| crystal | symmetry | system | functional | migration energy barrier [eV] |
|---|---|---|---|---|
| KGaTe2 | I-42d | K diffusion via vacancies, ion charge: 1, path: the easiest | ML-HSE06 on a learned potential's paths | 0.40 |
| Rb3B6O10Br | R3m | O migration by the vacancy mechanism, charge: -2, path: the easiest | ML-HSE06 on a learned potential's paths | 0.95 |
| HfB | Cmcm | B migration by the vacancy mechanism, path: the easiest | ML-r2SCAN on a learned potential's paths | 1.73 |
| Ca2Sr2Pd15 | R-3m | Pd diffusion via vacancies, path: the easiest | ML-r2SCAN on a learned potential's paths | 1.22 |
| Be3C4 | Immm | C diffusion via vacancies, path: the easiest | ML-r2SCAN on a learned potential's paths | 1.38 |
| SrSn2Bi8Te15 | I4mm | Sr diffusion via vacancies, ion charge: 2, path: the easiest | ML-HSE06 on a learned potential's paths | 2.06 |
| Sr3HfMg3O8 | P1 | O diffusion via vacancies, ion charge: -2, path: the easiest | ML-HSE06 on a learned potential's paths | 0.77 |
| Ce3Co4Cu3As3H5 | P-6m2 | H migration by the interstitial mechanism, path: the easiest | ML-r2SCAN on a learned potential's paths | 0.56 |
| Ag2SiS3 | P2_1/c | Ag diffusion via vacancies, ion charge: 1, path: the easiest | ML-r2SCAN on a learned potential's paths | 0.17 |
| BaTiO3 (barium titanate) | R-3 | Ba diffusion via vacancies, ion charge: 2, path: the easiest | ML-HSE06 on a learned potential's paths | 1.01 |
| Y2Te3 (yttrium(III) telluride) | Fddd | Te diffusion via vacancies, ion charge: -2, path: the easiest | ML-HSE06 on a learned potential's paths | 1.70 |
| Y4MgCrAuS9 | P2_1 | Au_i diffusion, ion charge: 1, path: the easiest | ML-HSE06 on a learned potential's paths | 0.38 |
| Ti4Hg2Zn3 | I4/mmm | Zn migration by the interstitial mechanism, path: the easiest | ML-r2SCAN on a learned potential's paths | 0.16 |
| MgB4 (magnesium tetraboride) | Pnma | Mg_i diffusion, path: the easiest | ML-HSE06 on a learned potential's paths | 0.28 |
| RhNi3Si8 | Pm-3m | Si migration by the interstitial mechanism, path: the easiest | ML-r2SCAN on a learned potential's paths | 0.92 |
| NiF2 (nickel fluoride) | R-3m | Ni_i diffusion, ion charge: 2, path: the easiest | ML-r2SCAN+U+rVV10 on a learned potential's paths | 1.43 |
| NiBi2O4 | I41md | Ni migration by the vacancy mechanism, charge: 2, path: the easiest | ML-r2SCAN+U on a learned potential's paths | 2.06 |
| RbH2PO4 | P21/c | Rb migration by the vacancy mechanism, charge: 2, path: the easiest | ML-r2SCAN on a learned potential's paths | 0.64 |
| Na4Fe2Mo3O14 | R3m | O diffusion via vacancies, ion charge: 2, path: the easiest | ML-HSE06 on a learned potential's paths | 0.69 |
| BeP2 (beryllium diphosphide) | C2/c | Be diffusion via vacancies, ion charge: 2, path: the easiest | ML-HSE06 on a learned potential's paths | 2.38 |
| MnGaIO6 | P-31c | I migration by the vacancy mechanism, charge: 2, path: the easiest | ML-HSE06 on a learned potential's paths | 2.43 |
| Nb3AlC2 | P6_3/mmc | Al diffusion via vacancies, path: the easiest | ML-r2SCAN on a learned potential's paths | 0.70 |
| Ca2SiO4 (dicalcium silicate) | Pbam | O diffusion via vacancies, ion charge: -2, path: the easiest | ML-r2SCAN on a learned potential's paths | 0.60 |
| SrY2Zn14Cd2Te20 | Pc | Zn diffusion via vacancies, ion charge: 2, path: the easiest | ML-r2SCAN on a learned potential's paths | 1.14 |
| Ag2GeS3 | Cmc2_1 | Ag_i diffusion, ion charge: 1, path: the easiest | ML-r2SCAN on a learned potential's paths | 0.06 |
| K2CdSi | Cmcm | Cd diffusion via vacancies, ion charge: 3, path: the easiest | ML-r2SCAN on a learned potential's paths | 0.83 |
| HgCd7Se8 | F-43m | Cd diffusion via vacancies, ion charge: 2, path: the easiest | ML-r2SCAN+rVV10 on a learned potential's paths | 0.94 |
| Na40YRh7O32 | Pc | Na diffusion via vacancies, ion charge: 1, path: the easiest | ML-HSE06 on a learned potential's paths | 0.52 |
| HfPdIn5 | P4/mmm | Hf migration by the vacancy mechanism, path: the easiest | ML-r2SCAN on a learned potential's paths | 1.85 |
| Gd8Hf8O27 | P-4m2 | O diffusion via vacancies, ion charge: -2, path: the easiest | ML-r2SCAN on a learned potential's paths | 0.96 |
| Mg4Ta2O9 | P-3c1 | O migration by the vacancy mechanism, charge: -2, path: the easiest | ML-r2SCAN on a learned potential's paths | 1.29 |
| AgInS2 (silver indium sulfide) | I-42d | Ag diffusion via vacancies, ion charge: 1, path: the easiest | ML-r2SCAN on a learned potential's paths | 0.61 |